# Estimates from a network trained on simulations for real and hypothetical materials (not first-principles results)

At the ML-r2SCAN+rVV10 level, Fm-3m Ag(100) on Pm-3m FeRh(100), fit 3 (remark: this method failed a lab check) shows a work of separation of 2.9 J/m². At the ML-r2SCAN+rVV10 level, a film of P4_2/mnm ZnF2(100) on I-42m Cu2HgSiTe4(110) (remark: this method failed a lab check) shows a work of separation of 0.5 J/m². According to ML-r2SCAN+rVV10, a film of R-3 CaPdF6(01-12) on Pnma Ni2Ge(100), lattice match 3 (remark: this method failed a lab check) has a work of separation of 1.6 J/m². According to ML-r2SCAN+rVV10, Pmmn Cu3Al(001) on I4/mmm Ba2ZrO4(001) (remark: this method failed a lab check) has a work of separation of 1.1 J/m². According to ML-r2SCAN+rVV10, Fm-3m Cu(111) on Cmcm V2B3(010), fit 2 (remark: this method failed a lab check) has a work of separation of 3.7 J/m². At the ML-r2SCAN+rVV10 level, a film of P6_3/mmc Tb(10-11) on P6_222 NbGe2(10-10) (remark: this method failed a lab check) shows a work of separation of 3.4 J/m². At the ML-r2SCAN+rVV10 level, a film of Pmmn CrSBr(001) on P6_3/mmc MoS2(0001) (remark: this method failed a lab check) shows a work of separation of 0.2 J/m². According to ML-r2SCAN+rVV10, a film of Pnma YScO3(001) on Pm-3n W(110) (remark: this method failed a lab check) has a work of separation of 2.7 J/m². According to ML-r2SCAN+rVV10, a film of P6_3/mmc Pt2Si3(0001) on P6_3/mmc V2AlC(0001) (remark: this method failed a lab check) has a work of separation of 4.3 J/m². According to ML-r2SCAN+rVV10, a film of P6_3/mmc Ti3Al(0001) on P-3m1 CaCd2Sb2(0001) (remark: this method failed a lab check) has a work of separation of 2.0 J/m². According to ML-r2SCAN+rVV10, a film of Fm-3m LiF(100) on P6/mmm La10Si8O3(10-10) (remark: this method failed a lab check) has a work of separation of 0.5 J/m². At the ML-r2SCAN+rVV10 level, a film of Fm-3m NaBr(100) on R-3c Al2O3(01-12) (remark: this method failed a lab check) shows a work of separation of 0.5 J/m². According to ML-r2SCAN+rVV10, Im-3m Ir3Ge7(110) on R-3m CuCrO2(1-102) (remark: this method failed a lab check) has a work of separation of 1.3 J/m². According to ML-r2SCAN+rVV10, a film of Pnma YF3(101) on P6_3/m Si3N4(10-10), lattice match 2 (remark: this method failed a lab check) has a work of separation of 1.6 J/m². According to ML-r2SCAN+rVV10, a film of Pna2_1 ZnSiN2(100) on Pbam Bi2Al4O9(010) (remark: this method failed a lab check) has a work of separation of 1.1 J/m². At the ML-r2SCAN+rVV10 level, a film of P-3m1 Nd2O2Se(01-11) on P-4m2 Ga2AsP(100) [zincblende (110)] (remark: this method failed a lab check) shows a work of separation of 0.7 J/m².